crystal & method & remark & work of interfacial separation [J/m2] \\
\hline
rhombohedral Ga2O3(0001)/PbSe(100) interface & ML-r²SCAN+rVV10 & this method failed a lab check & 0.88 \\
Pm-3m KZnF3(100) on P6/mmm YGa2(10-11) & ML-r²SCAN+rVV10 & this method failed a lab check & 1.41 \\
YGe3(010)/CuAlS2(110) interface & ML-r²SCAN+rVV10 & this method failed a lab check & 1.57 \\
bcc W(111)/AgLaOS(001) interface, coincidence cell 2 & ML-r²SCAN+rVV10 & this method failed a lab check & 2.71 \\
Bi(0001)/BiCuS2(001) interface & ML-r²SCAN+rVV10 & this method failed a lab check & 0.40 \\
Fm-3m KCl(100) on I-43m Li3NbO4(100) & ML-r²SCAN+rVV10 & this method failed a lab check & 0.36 \\
4H SiC(10-10) on P4/mmm CoPt(101) & ML-r²SCAN+rVV10 & this method failed a lab check & 3.48 \\
In(101)/RuAl2(111) interface & ML-r²SCAN+rVV10 & this method failed a lab check & 1.85 \\
TaN(10-10) (P-6m2)/KMnF3(110) interface & ML-r²SCAN+rVV10 & this method failed a lab check & 0.99 \\
Cmcm CrB(010) on Immm Nb3B4(001) & ML-r²SCAN+rVV10 & this method failed a lab check & 6.26 \\
TmAu(110)/CdTe(110) interface & ML-r²SCAN+rVV10 & this method failed a lab check & 1.27 \\
Ag2MoO4(111)/InP(110) interface, coincidence cell 3 & ML-r²SCAN+rVV10 & this method failed a lab check & 1.19 \\